Machine-learning estimates, not calculations

* θ-Al2O3 (C2/m), Hf atom occupying an Al site paired with an extra, interstitial Cu atom: ML-estimated HSE06 (remark: shallow levels aren't counted) +2/0 ionization level above the VBM 4.8 eV
* 4H-SiC, 1NN complex of Te substituting for C with a single Li interstitial: estimated HSE06 charge-neutral pair binding energy 0.87 eV
* diamond cubic Si (Fd-3m), complex of H substituting for Si and interstitial Cu: surrogate HSE06 (remark: shallow levels aren't counted) ε(0/-1) referenced to the valence band edge 0.78 eV
* monoclinic HfO2 (P21/c), complex of yttrium in place of one hafnium atom and an extra, interstitial manganese atom: ML-predicted HSE06 complex binding energy for total charge +2 0.96 eV
* bixbyite Y2O3, La on Y's site next to interstitial H: ML-estimated HSE06 (remark: shallow levels aren't counted) transition level for +1/-1 relative to the VBM 3.46 eV
* germanium, Te_Ge-V_Ge pair: ML-HSE06 binding energy (positive if they attract) (Fermi level at the conduction band's bottom) 2.7 eV
* BeO, interstitial Ti atom in the +1 charge state, wurtzite: ML-estimated r2SCAN hopping barrier for long-range diffusion 1.26 eV
* zircon, ZrSiO4, Pd_int in charge state 0: estimated HSE06 rate-limiting migration barrier 0.09 eV
* C (Fd-3m), complex of sulfur replacing a carbon atom and interstitial manganese: surrogate HSE06 charge-neutral pair binding energy 3.07 eV
* rutile GeO2, complex of Hf substituting for Ge and substitutional In on the Ge sublattice: estimated HSE06 energy released by the reaction Hf_Ge(0) + In_Ge(0) → Hf_Ge–In_Ge(0) 0.1 eV
* wurtzite GaN, chlorine atom at an interstitial site beside a vacancy on the nitrogen site: ML-estimated HSE06 defect-pair binding energy for v_N(+1) + Cl_i(-1) → v_N–Cl_i(0) 2.24 eV
* SiGe, ordered as zinc blende (the real alloy is random), La interstitial carrying total charge +3: ML-estimated HSE06 long-range migration barrier 1.7 eV
* zinc-blende GaAs, nearest-neighbour configuration of the Sn_Ga substitutional defect and the Sb-on-Ga substitution: ML-HSE06 energy lowering upon pairing, Sb_Ga(+2) + Sn_Ga(+1) + e⁻ → Sb_Ga–Sn_Ga(+2) -0.41 eV
* AlN (P63mc), Mo_int [+1], wurtzite: estimated r2SCAN hopping barrier for long-range diffusion 1.86 eV
* HfZrO4 (Pc), Ta atom occupying a Hf site paired with a Zr atom at an interstitial site, an ordered alloy: ML-predicted HSE06 fixed-charge binding energy for Ta_Hf(+1) + Zr_i(+1) → Ta_Hf–Zr_i(+2) 0.5 eV
* β-Ga2O3, Be on the Ga site paired with an extra, interstitial F atom: estimated HSE06 association energy for Be_Ga(0) + F_i(0) → Be_Ga–F_i(0) 0.99 eV
* baddeleyite (ZrO2), complex of a single C interstitial and a vacant Zr site at nearest-neighbour separation: surrogate HSE06 binding energy with the Fermi level at the host's own trapped hole's level 1.33 eV
* β-Si3N4, extra H atom between lattice sites adjacent to an interstitial Li atom: ML-predicted HSE06 binding energy (positive if they attract) (H_i(-1) + Li_i(-1) → H_i–Li_i(-2)) -0.01 eV
* low quartz (SiO2), complex of a K interstitial and an extra, interstitial K atom: estimated HSE06 stabilization energy of the pair in K_i(-1) + K_i(+1) → K_i–K_i(0) 2.11 eV
* hexagonal La2O3, Ga atom occupying a La site beside an Al_La substitution: ML-predicted HSE06 charge-conserving binding energy for Al_La(+1) + Ga_La(0) → Al_La–Ga_La(+1) 0.23 eV
* bixbyite In2O3, complex of substitutional beryllium on the indium sublattice and substitutional bromine on the oxygen sublattice: ML-estimated HSE06 (remark: shallow levels aren't counted) +2/0 charge-state transition energy above the VBM 1.01 eV
* 2H-MoS2 (P63/mmc), Fe on Mo's site next to Ga on Mo's site: ML-HSE06 binding energy for all-neutral constituents 0.05 eV
* GaSb-I, nearest-neighbour pair of the Ga monovacancy and an interstitial Cl atom: estimated HSE06 (remark: shallow levels aren't counted) ε(0/-1) measured down from the conduction band edge 0.5 eV
* Cu2O (Pn-3m), La migration by the interstitial mechanism, cuprite, charge +3: surrogate HSE06 migration barrier 0.92 eV